At the ML-DFT (r2SCAN) level, Cd7O2(AsO6)(AsO4) in Imma shows an electron effective mass of 0.241 m_0.
At the ML-DFT (r2SCAN) level, CaBr2·4H2O in P-1 shows an electron effective mass of 0.41 m_0.
At the ML-r²SCAN+rVV10 level, ordered KTe0.5S1.5 in P2_1/c shows an electron effective mass of 1.46 m_0.
At the ML-DFT (r2SCAN) level, Ba4InSbO8 in Cmmm shows an electron effective mass of 0.43 m_0.
At the ML-r²SCAN+U level, Cu2TlNaCl8 in P-1 shows an electron effective mass of 13.7 m_0.
At the ML-r²SCAN+rVV10 level, AlSiSb2As in P-1 shows an electron effective mass of 0.32 m_0.
According to ML-DFT (r2SCAN), La2SbO5F in P2_1/c has an electron effective mass of 0.76 m_0.
At the ML-r²SCAN+rVV10 level, Hg3TeSeBr2 in P1 shows an electron effective mass of 0.271 m_0.